- bilayer Pb3As2Te6: ML-r2SCAN+rVV10 (remark: this method failed a lab check) work of separation 0.349 J/m²